# Approximate values from a learned model (not simulated directly)

ML-r2SCAN run on ZnWSe4 in P2/c finished: static dielectric constant = 17
ML-r²SCAN+U, with HSE06's ε∞ run on CaCu3Cr2Sb2O12 in Pn-3 finished: static dielectric constant = 14
ML-r2SCAN run on LiBa2Al(CN2)4 in C2/c finished: static dielectric constant = 11
ML-r²SCAN and HSE06 run on ScZnSnTeF11 in P-1 finished: static dielectric constant = 10
ML-HSE06+D3 run on As2Se2S in R-3m finished: static dielectric constant = 204
ML-r2SCAN run on MgAu2SiO6 in P-1 finished: static dielectric constant = 8
ML-r²SCAN+rVV10 run on La2CuSbSe4S in Pnma finished: static dielectric constant = 38
ML-r²SCAN+rVV10 and HSE06 run on C2H10F10N2Pu2 in C2/c finished: static dielectric constant = 8
ML-r²SCAN and r²SCAN+rVV10 run on In3Te5AsS in P-1 finished: static dielectric constant = 27
ML-r2SCAN run on Sr2TiSnO6 in P2_1/c finished: static dielectric constant = 31
ML-r2SCAN run on La6Al2SnS14 in P3 finished: static dielectric constant = 18
ML-r²SCAN and PBEsol+U run on H23C22N3Cl4O5 in P2_1 finished: static dielectric constant = 4.0
ML-r2SCAN run on NaHTaO3 in P2_1/c finished: static dielectric constant = 17
ML-r2SCAN run on LiSrZr2F11 in P3m1 finished: static dielectric constant = 9
ML-r²SCAN and r²SCAN+rVV10 run on FrSbS2 in C2/c finished: static dielectric constant = 11
ML-r2SCAN run on La7GdGa4Co4Te24 in P1 finished: static dielectric constant = 22